crystal  symmetry  case  functional  electron effective mass [electron masses]
TiAsPSe6  R3  -  ML-r²SCAN+rVV10, without spin-orbit coupling, over all directions  2.3
Ag8Ga7InS16  #12  carriers: electrons  ML-HSE06 with spin-orbit coupling where it matters, over all directions  0.23
Ca2O8Si3  #12  -  ML-r2SCAN  0.5
Ca4O2S6Se3Sr8Te  #82  -  ML-r²SCAN+rVV10  0.5
Fe2In3Mo2O13  #157  -  ML-r²SCAN+U  5
CsRb2PdF5  P4/mbm  -  ML-r2SCAN  36
K6O7Ti2  #14  -  ML-r²SCAN+U  0.6
Mn7O16Si  #14  -  ML-r²SCAN+U  1.7